Estimated by a model fitted to DFT

With ML-HSE06, we obtain for interstitial H adjacent to Zn incorporated on the Zr sublattice (Hᵢ–Zn_Zr) in ordered Hf₀.₅Zr₀.₅O₂ (No. 7) (ordered arrangement of the alloy atoms) a binding energy (Zn_Zr¹⁺ + Hᵢ¹⁺ → (Zn_Zr-Hᵢ)²⁺, positive if bound) of 0.47 eV.